Surrogate-model predictions for known or invented materials (not first-principles results):

| Crystal | Theory | Interface energy [J/m²] |
|---|---|---|
| Hf3Si2/GaP(001) stack | ML-r²SCAN | 0.4 |
| RuGa on CdZnTe2(001) | ML-r²SCAN | 0.8 |
| Rh/H-terminated diamond(001) stack | ML-r²SCAN | 2.6 |
| Rh2Sn on Ga2AsSb(110) | ML-r²SCAN | 0.2 |